Approximate values from a learned model (not first-principles results).

Li2HF in P4/mmm, (102) surface; ML-r2SCAN meta-GGA; E_vac − E_VBM: 5.1 eV
Mn3TiO8 in Pm, (101) surface; ML-r²SCAN+U; E_vac − E_VBM: 7.3 eV
LaGaSO6 in P-31c, #163, (10-12) face; ML-r2SCAN meta-GGA; E_vac − E_VBM: 6.8 eV
Li2Ag4P6O18·2H2O in P-1, #2, (10-1) face; ML-r²SCAN+rVV10; E_vac − E_VBM: 6.1 eV
IrSbSe in Pca21, (010) surface; ML-r²SCAN+rVV10; E_vac − E_VBM: 5.5 eV
KTeF5 in P4/nmm, #129, (100) face; ML-DFT (PBEsol); E_vac − E_VBM: 7.5 eV
RbZn4As2P in P4/mmm, #123, (111) face; ML-r2SCAN meta-GGA; E_vac − E_VBM: 3.7 eV
BaBiO3 in C2/m, #12, (11-1) face; ML-r²SCAN+rVV10; E_vac − E_VBM: 3.7 eV
Sr12Mg3BeGe8O32 in Fmmm, #69, (113) face; ML-r2SCAN meta-GGA; E_vac − E_VBM: 5.6 eV
HgZnSnS4 in I-4, #82, (110) face; ML-r2SCAN meta-GGA; E_vac − E_VBM: 6.3 eV
K3RaCoHf4O12 in P3m1, #156, (11-20) face; ML-r²SCAN+rVV10; E_vac − E_VBM: 5.3 eV
Al38VN39 in P31m, #157, (10-10) face; ML-r2SCAN meta-GGA; E_vac − E_VBM: 4.2 eV
KMg3Pt(AsO4)3 in P-1, #2, (010) face; ML-r2SCAN meta-GGA; E_vac − E_VBM: 4.8 eV
Al2Ga3Bi5O15 in Pnnm, #58, (011) face; ML-r2SCAN meta-GGA; E_vac − E_VBM: 5.7 eV
TiV2O7 in Pa-3, #205, (100) face; ML-r2SCAN meta-GGA; E_vac − E_VBM: 8.8 eV
Al2SiTe in I-42d, #122, (103) face; ML-r²SCAN+rVV10; E_vac − E_VBM: 5.0 eV
PNO in P212121, (001) surface; ML-r²SCAN+D4; E_vac − E_VBM: 8.7 eV
RbMgI3 in P63/mmc, (10-10) surface; ML-r2SCAN meta-GGA; E_vac − E_VBM: 5.7 eV
LiZnP in P4/nmm, #129, (111) face; ML-r²SCAN+rVV10; E_vac − E_VBM: 4.0 eV
Zn3AuTmO5 in P3m1, #156, (11-20) face; ML-r2SCAN meta-GGA (remark: 4f levels left out); E_vac − E_VBM: 4.8 eV
Ge2SiS6 in I-42d, #122, (110) face; ML-r²SCAN+rVV10; E_vac − E_VBM: 6.2 eV
Ca4SbI5 in C2/m, #12, (11-2) face; ML-r²SCAN+rVV10; E_vac − E_VBM: 4.6 eV
RaN8 in P-1, (100) surface; ML-r2SCAN meta-GGA; E_vac − E_VBM: 6.2 eV
Sn3HfO8 in P3221, (10-10) surface; ML-r2SCAN meta-GGA; E_vac − E_VBM: 7.6 eV
SeF6 in P2/m, #10, (001) face; ML-r²SCAN+rVV10; E_vac − E_VBM: 10.3 eV
MoFe2O7 in C2/c, #15, (53-1) face; ML-r2SCAN meta-GGA; E_vac − E_VBM: 7.4 eV
Li2Sr2(SO4)3 in P213, (100) surface; ML-r2SCAN meta-GGA; E_vac − E_VBM: 6.9 eV
CuMg4O5 in C2/m, #12, (10-2) face; ML-r²SCAN+U; E_vac − E_VBM: 4.8 eV
SrPbMo2O8 in I-4, (102) surface; ML-r2SCAN meta-GGA; E_vac − E_VBM: 6.8 eV
La3MnAlS7 in Pm, #6, (41-2) face; ML-r2SCAN meta-GGA; E_vac − E_VBM: 5.2 eV
MoIn26PbP26 in F-43m, #216, (110) face; ML-r2SCAN meta-GGA; E_vac − E_VBM: 5.1 eV
(C4H4N2)(C2Cl2) in P-1, #2, (1-10) face; ML-r²SCAN+rVV10; E_vac − E_VBM: 6.0 eV